formula & space group & case & functional & phonon frequency below which 50% of the heat is carried [cm-1] \\
\hline
aluminum vanadium oxide AlVO4 & C2/m & at 300 K & ML-DFT (r2SCAN) & 93 \\
magnesium antimonide MgSb2 & P2_1/c & at 300 K & ML-DFT (r2SCAN) & 26.2 \\
lithium hafnium oxide Li4HfO4 & Cmcm & at 300 K & ML-DFT (r2SCAN) & 58.6 \\
Cs2SCl6 & R3 & at 300 K & ML-r2SCAN+rVV10 & 26.2 \\
magnesium lutetium oxide MgLu2O4 & P4_122 & at 300 K & ML-DFT (r2SCAN) & 45.3 \\
Li3Mo4O4(SiO4)3 & P1 & at 300 K & ML-r2SCAN+U & 63.4 \\
strontium hafnium oxide Sr6HfO8 & Fm-3m & at 300 K & ML-DFT (r2SCAN) & 52.0 \\
Cd4MnTe5 & I-4 & at 300 K & ML-r2SCAN+rVV10 & 20.8 \\
Y3BS6 & R-3 & at 300 K & ML-r2SCAN+rVV10 & 42.9 \\
magnesium beryllium selenide MgBeSe2 & Cm & at 300 K & ML-DFT (r2SCAN) & 58.5 \\
barium zinc fluoride BaZn2F6 & P4_2/mnm & at 300 K & ML-DFT (r2SCAN) & 49.6 \\
cesium platinum gallium sulfide Cs6PtGa4S10 & P-1 & at 300 K & ML-DFT (r2SCAN) & 24.0 \\
Fe2(TeO4)3 & R-3 & at 300 K & ML-DFT (r2SCAN) & 54.3 \\
Sr2TiO(VO4)2 & Cc & at 300 K & ML-DFT (r2SCAN) & 66.8 \\
AgAlSiS4 & I212121 & at 300 K & ML-r2SCAN+rVV10 & 31.4 \\
strontium calcium cobalt nitride SrCaCoN2 & C2/m & at 300 K & ML-DFT (r2SCAN) & 58.5 \\